Surrogate-model predictions

compound  space group  case  functional  remark  (−/2−) double acceptor level above the valence band [eV]
monoclinic HfO2  P21/c  interstitial H next to interstitial Ni  surrogate DFT-HSE06  shallow levels aren't counted  5.58